Learned estimates of DFT results for materials that may not exist:

The (010) surface plane of Mg9Al2P8 (Cc) (from the bulk band edges) was studied in ML-r²SCAN, where its ionization potential equals 4.97 eV.

The (130) surface plane of Au2S (Cmcm) (from the bulk band edges) was studied in ML-r²SCAN, where its ionization potential equals 5.85 eV.

The (100) surface of CuNbO3 (C2/m) (from the bulk band edges) was studied in ML-HSE, where its ionization potential equals 6.26 eV.

Within ML-r²SCAN, the (100) surface plane of SrO (Fm-3m) (from the bulk band edges) is found to have an ionization potential of 3.95 eV.

Within ML-HSE, the (100) surface plane of Ti3Sn2O10 (Cmm2) (from the bulk band edges) is found to have an ionization potential of 8.60 eV.

Within ML-r²SCAN+U, the (11-1) surface plane of LiSrTiF6 (Cc) (from the bulk band edges) is found to have an ionization potential of 4.86 eV.

Within ML-r²SCAN, the (100) surface plane of CaS (Fm-3m) (from the bulk band edges) is found to have an ionization potential of 5.07 eV.

The (10-2) surface plane of CuZn2SbO6 (P21/c) (from the bulk band edges) was studied in ML-HSE, where its ionization potential equals 7.88 eV.

The (011) surface plane of Lu2Si2O7 (P21/c) (from the bulk band edges) was studied in ML-r²SCAN, where its ionization potential equals 6.62 eV.

Within ML-HSE, the (103) surface plane of Cs7NaAl8Se16 (P-1) (from the bulk band edges) is found to have an ionization potential of 5.07 eV.

Within ML-r²SCAN+rVV10, the (112) surface plane of Mg2HgZn2S5 (I-4m2) (from the bulk band edges) is found to have an ionization potential of 6.17 eV.

Within ML-r²SCAN+rVV10, the (010) surface plane of BaBeS2 (Pmc21) (from the bulk band edges) is found to have an ionization potential of 4.93 eV.

Within ML-r²SCAN, the (130) surface plane of LaBiSe3 (Cmcm) (from the bulk band edges) is found to have an ionization potential of 4.82 eV.

The (111) surface plane of double perovskite La2NiRuO6 (from the bulk band edges) was studied in ML-HSE, where its ionization potential equals 5.33 eV.

The (110) surface plane of BiTeSe (P21/c) (from the bulk band edges) was studied in ML-r²SCAN+rVV10, where its ionization potential equals 4.91 eV.

The (100) surface of Tl2TeO3 (Pban) (from the bulk band edges) was studied in ML-r²SCAN, where its ionization potential equals 5.21 eV.

The (103) surface plane of Li8GeO3N2 (I-4m2) (from the bulk band edges) was studied in ML-HSE, where its ionization potential equals 4.18 eV.

Within ML-HSE, the (010) surface plane of Ag2S2O7 (P-1) (from the bulk band edges) is found to have an ionization potential of 8.35 eV.

Within ML-r²SCAN, the (001) surface of BaTiN2 (P4/nmm) (from the bulk band edges) is found to have an ionization potential of 1.87 eV.

The (10-11) surface of Y2O3 (P-3m1) (from the bulk band edges) was studied in ML-HSE, where its ionization potential equals 6.79 eV.

The (130) surface plane of GdBiFe2O6 (Pmc21) (from the bulk band edges) was studied in ML-HSE, where its ionization potential equals 6.39 eV.

Within ML-HSE, the (101) surface plane of CoPdF4 (I4/mcm) (from the bulk band edges) is found to have an ionization potential of 7.78 eV.

The (10-11) surface plane of Ba2NF (R-3m) (from the bulk band edges) was studied in ML-r²SCAN+rVV10, where its ionization potential equals 1.97 eV.

Within ML-r²SCAN+rVV10, the (201) surface of MgAu2S2 (P41212) (from the bulk band edges) is found to have an ionization potential of 5.86 eV.